Ti2Pd5Cu (R-3) | ML-r2SCAN | estimated energy gap 0.00 eV
SrNiIn4 (Cmcm), In and Ni on each other's sites, charge: 0 | ML-r2SCAN | antisite pair formation energy (nearby sites) 1.46 eV
InGaAs (68.75% In)/Al₀.₆₈₇₅Ga₀.₃₁₂₅As₀.₉₃₇₅P₀.₀₆₂₅, strained to InP (001) | ML-HSE06 + SOC (remark: this method failed a lab check) | valence band offset Ev(In₀.₆₈₇₅Ga₀.₃₁₂₅As) − Ev(Al₀.₆₈₇₅Ga₀.₃₁₂₅As₀.₉₃₇₅P₀.₀₆₂₅) 0.26 eV
R3m GeTe(112̄0)/P6₃mc ZnO(112̄0) heterostructure | ML-r²SCAN+rVV10 with HSE06 band edges | valence band offset Ev(GeTe) − Ev(ZnO) 2.48 eV
P17H36C13O7 (Cc) | ML-r²SCAN+rVV10 | effective mass of electrons 11.6 mₑ
GaSb/InGaP (75% In), strained to InAs (001) | ML-HSE06 + SOC (remark: this method failed a lab check) | valence band offset Ev(GaSb) − Ev(In₀.₇₅Ga₀.₂₅P) 0.74 eV
InGaAs (6.25% In)/GaAsP (12.5% P), strained to GaAs (001) | ML-HSE06 + SOC (remark: this method failed a lab check) | conduction band offset Ec(GaAs₀.₈₇₅P₀.₁₂₅) − Ec(In₀.₀₆₂₅Ga₀.₉₃₇₅As) 0.15 eV
Mo3S4 on β-Ga2O3(100) | ML-r²SCAN with HSE06 band edges (remark: this method failed a lab check) | ΦBn 0.96 eV
amorphous Si54Ta46 oxide | ML-r2SCAN (remark: a learned potential made the glass) | estimated band gap Eg including band-tail states 4.02 eV
orthorhombic calcium orthogermanate (Ca₂GeO₄) (Cmcm), (001) slab | ML-r2SCAN | IP 5.55 eV
trigonal BaThPd₂P₂ (P3̄m1) | ML-r2SCAN | heat of formation -1.30 eV per atom
orthorhombic ordered K₀.₂₅Na₀.₇₅Br (Cmmm) | ML-r²SCAN+rVV10 | hole effective mass mh* 2.37 mₑ
Sr2Ga17IN3ClO22 (Pmn21) | ML-r²SCAN+rVV10 | effective mass of electrons 0.33 mₑ
monoclinic lead(II) arsenate (Pb₃(AsO₄)₂) (P2₁/c) | ML-r2SCAN | compression modulus 46.1 GPa
a-Sc₀.₅Zr₀.₅O₁.₅N₀.₁₇/GaSb stack | ML-r²SCAN with hybrid band edges (remark: a learned potential made the glass; this method failed a lab check) | electron injection barrier 1.76 eV
Hg4GeS6 (Cc), (20-3) surface, from the bulk band edges | ML-HSE06 | IP 6.37 eV
tetragonal Ba₉Mg₄O₁₆(O₂) (P4/m) | ML-r2SCAN | heat of formation -2.45 eV per atom
orthorhombic Y₃CTe (Cmcm), neutral vacancy on the Te sublattice, Te-rich | ML-r2SCAN | E_f 4.18 eV
hexagonal K₃ErSi₂O₇ (P6₃/mcm) | ML-r2SCAN | effective mass of electrons 0.55 mₑ
cubic Nb₆CrPd (Pm3̄) | ML-r2SCAN | G-modulus 76 GPa
amorphous Al₀.₇₄Mg₀.₂₆Ox | ML-r²SCAN with HSE06's shift (remark: a learned potential made the glass; this method failed a lab check) | estimated Tauc band gap 5.16 eV
monoclinic ordered Ta₀.₅Nb₀.₅O₂ (Cm), (101̄) slab | ML-r2SCAN | surface formation energy 1.15 J/m²
orthorhombic DyIr₂B₂ (Fddd), (001) slab | ML-r2SCAN | surface formation energy 2.06 J/m²
Ba2H2S2ICl (P63), (10-10) surface, from the bulk band edges | ML-r²SCAN+rVV10 | IP 5.91 eV
rhombohedral La₃Sc₄FeCo (R3), (101̄7) slab | ML-r2SCAN | work function 2.83 eV
InGaN2 (Pmc21), Ge on Ga's site | ML-r²SCAN with HSE06 band edges (remark: further charges may be stable) | (0/+) thermodynamic transition level above the valence band edge 1.57 eV
amorphous Si₀.₅₅Ca₀.₃₄Al₀.₁₁Ox | ML-r²SCAN with HSE06's shift (remark: a learned potential made the glass; this method failed a lab check) | estimated Tauc band gap 6.49 eV
Sr4SnSb2As6 (P-43m) | ML-r²SCAN+rVV10 | estimated energy gap 0.67 eV
orthorhombic yttrium borate (YBO₃) (Pnma) | an ML model of an optimally tuned hybrid with spin-orbit coupling | estimated energy gap 8.18 eV
monoclinic Zn₂Si₂SbP₃ (C2), calculated at 300 K | ML-r2SCAN | monoisotopic lattice thermal conductivity 19.8 W/m-K
triclinic Cr₄CuV₃O₁₂ (P1̄) | ML-r²SCAN+U (remark: without LO-TO splitting) | highest Γ-point phonon frequency 702 1/cm
Ni2Al2SiO7 (P21) | ML-r²SCAN+rVV10 | heat of formation -2.52 eV per atom